Approximate values: calculated results with some random noise added.

Here the top of the highest hop in which the guest moves for migration of the Mg_In–V_In pair in bixbyite indium oxide (-4 charge state) (remark: The guest and the vacancy have formal charges of one sign, so they may repel, and be kept together only by the definition) is given by approximate r2SCAN as 0.87 eV.
The entry for O migration by the vacancy mechanism in SiC (F-43m, 3C, on Si's site, paired with a vacancy of Si, charge 0, unpaired electrons: 2) (remark: The search reached its limit of time before it had tried every likely hop, so a lower path is likelier than usual; In r2SCAN the search met a form with two or more host atoms on other elements' sites, 4.7 eV under the path's top; The r2SCAN search in 128 sites also met a path whose top is at only about 6.1 eV; If the spin changes on the way, to 0 unpaired electrons, the barrier in r2SCAN could be as low as 4.90 eV, or lower if opposite spins part; If the spin changes on the way, to 0 unpaired electrons, the barrier in HSE06 could be as low as 5.23 eV, or lower if opposite spins part; In r2SCAN, in the smaller cell, this record's own spin lies at only 5.03 eV at the highest saddle of the path with 0 unpaired electrons) records the approximate HSE06 top of the highest hop in which the guest moves as 7.4 eV.
Based on approximate HSE06, the top of the highest hop in which the guest moves for migration of the O_N–V_N pair in zinc-blende boron nitride (+2 charge state) (remark: The guest and the vacancy have formal charges of one sign, so they may repel, and be kept together only by the definition) is estimated at 5.72 eV.
Result for migration of the Ta_Ti–V_Ti pair in C54 titanium disilicide, approximate r2SCAN level, top of the highest hop in which the guest moves: 5.11 eV.
The approximate r2SCAN value of the top of the highest hop in which the guest moves for In migration by the vacancy mechanism in Al (Fm-3m, fcc, on Al's site, paired with a vacancy of Al) is 0.3 eV.
Note on Sc migration by the vacancy mechanism in Al2O3 (C2/m, θ-phase, on Al's site, paired with a vacancy of Al, charge -3): top of the highest hop in which the guest moves with approximate r2SCAN is 2.1 eV.
As for migration of the O_Ge–V_Ge pair in diamond-cubic germanium (neutral) (remark: At the lowest form or the saddle a carrier is only weakly bound, and spreads over much of the supercell), the top of the highest hop in which the guest moves with approximate HSE06 comes out at about 1.43 eV.
We consider migration of the Y_Hf–V_Hf pair in monoclinic hafnium oxide (-5 charge state) (remark: The guest and the vacancy have formal charges of one sign, so they may repel, and be kept together only by the definition), for which the approximate HSE06 top of the highest hop in which the guest moves is about 2.1 eV.
The short answer is that the approximate r2SCAN top of the highest hop in which the guest moves for migration of the Ti_Zr–V_Zr pair in monoclinic zirconia (-4 charge state) is 2.25 eV.
The entry for migration of the Ta_Ti–V_Ti pair in hcp titanium records the approximate r2SCAN top of the highest hop in which the guest moves as 0.4 eV.
